Surrogate-model predictions

Crystal & Space group & Case & Functional & Binding energy (positive if they attract) (between neutral defects) [eV] \\
\hline
4H-SiC & - & chlorine-boron pair (Cl(i)–B(Si)) & ML-estimated HSE06 & 4.7 \\
zinc-blende InP & F-43m & B on In's site next to interstitial Ni & surrogate HSE06 & 0.27 \\